We used a machine-learned model to estimate what the named method would give for every value below; these are not calculations or measurements. Some random noise has been added.

Density functional theory with estimated r2SCAN puts the interface segregation energy (referenced to the dopant inside the semiconductor, negative if the best interface site attracts it) for N substituting for Si located at the Si(110)/Mo boundary (remark: an idealized interface) at -2.49 eV.
For an interstitial vanadium atom sitting between the Mo film and the Si(111) surface (remark: an idealized interface), estimated r2SCAN gives the best-site segregation energy (interface minus semiconductor interior) as about -2.7 eV.
In this work, the segregation energy for VCoSi on Si(111) with Ta at an interstitial site at the interface (remark: an idealized interface) at the estimated r2SCAN level is -2.52 eV.
We consider the Be-on-Si substitution at the boundary between SiGe(001) and a film of EuSi2 (remark: an idealized interface), for which the estimated r2SCAN bulk-to-interface segregation energy is about -0.6 eV.
In the estimated r2SCAN description of Al on the Si sublattice at an interface site in the CuTe/Si(001) stack (remark: an idealized interface), the dopant segregation energy (positive if the dopant prefers the semiconductor interior to every interface site) is about -1.5 eV.
Turning to the Se_Si substitutional defect at the Si(111) face beneath a layer of Pt2Si (ThH2 type) (remark: an idealized interface), the estimated r2SCAN segregation energy (dopant energy at the best interface site minus that inside the semiconductor) amounts to -1.9 eV.
The estimated r2SCAN value of the segregation energy for P occupying one Si site where Zr5Ge3 meets Si(110) (remark: an idealized interface) is -1.8 eV.
System: an interstitial Ta atom sitting between the CoSi film and the SiGe(001) surface (remark: an idealized interface); functional: estimated r2SCAN; best-site segregation energy (interface minus semiconductor interior): about -3.0 eV.
For the interface segregation energy (referenced to the dopant inside the semiconductor, negative if the best interface site attracts it) of the N interstitial at the Si(111) face beneath a layer of Ca2N (remark: an idealized interface), estimated r2SCAN yields about -2.0 eV.
At the estimated r2SCAN level, the best-site segregation energy for Eu on Si(001) with the Li interstitial at the interface (remark: an idealized interface) is about -0.9 eV.
In the case of the ScRh/SiGe(110) interface with the Zr_i defect (remark: an idealized interface), the segregation energy per atom (most stable interface position minus a position inside the semiconductor) from estimated r2SCAN is -1.81 eV.
Result for Bi on the Si sublattice at the buried interface of CuAl-covered Si(001) (remark: an idealized interface), estimated r2SCAN level, segregation energy per dopant atom: -1.3 eV.
Our estimated r2SCAN estimate of the energy of segregation (dopant at the optimal interface site minus dopant in the semiconductor) for Be on a host lattice site at the junction of PdGe and Si(001) (remark: an idealized interface) is -0.98 eV.
The short answer is that the estimated r2SCAN dopant segregation energy (best interface site relative to the semiconductor interior, negative if the interface is preferred) for As on the Ge sublattice at the interface of Ge(110) with an overlayer of NbSi2 (CrSi2 type) (remark: an idealized interface) is about -1.61 eV.
